Surrogate-model predictions

Pm-3m SrMg(100) on R32 Ni3Se2(10-11)
functional: estimated r2SCAN+rVV10
work of separation: 2.1 J/m²

cubic TaRuSb(110)/monoclinic Ga2Se3(010) stack
functional: estimated r2SCAN+rVV10
work of separation: 1.7 J/m²

orthorhombic SrSi6N8(100)/tetragonal Na4OI2(001) stack
functional: estimated r2SCAN+rVV10
work of separation: 0.5 J/m²

Fm-3m Ag(111) on I4/mcm Ta5Si3(110)
functional: estimated r2SCAN+rVV10
work of separation: 2.8 J/m²

P6/mmm LaZn5(11-21) on Pnma Sr2Ge(100)
functional: estimated r2SCAN+rVV10
remark: this method failed a lab check: work of separation
work of separation: 1.3 J/m²

cubic PrCd(110)/cubic HfC(100) stack
functional: estimated r2SCAN+rVV10
work of separation: 2 J/m²

CuPd(110) on VSi2(0001) (C40 structure)
functional: estimated r2SCAN+rVV10
remark: this method has passed no lab check, and failed one on pairs that react
work of separation: 3.9 J/m²

cubic Al(100)/tetragonal Ta2B(101) stack
functional: estimated r2SCAN+rVV10
work of separation: 4.1 J/m²

cubic Co2MnSn(111)/hexagonal CaAgAs(10-10) stack
functional: estimated r2SCAN+rVV10
remark: this method failed a lab check: work of separation
work of separation: 3 J/m²

cubic TbAs(100)/orthorhombic NiGe(011) stack
functional: estimated r2SCAN+rVV10
work of separation: 1.3 J/m²

cubic SrO(100)/trigonal BaMg2P2(0001) stack
functional: estimated r2SCAN+rVV10
work of separation: 1.2 J/m²

rhombohedral Sb(0001)/tetragonal CuAl2(101) stack
functional: estimated r2SCAN+rVV10
work of separation: 0.9 J/m²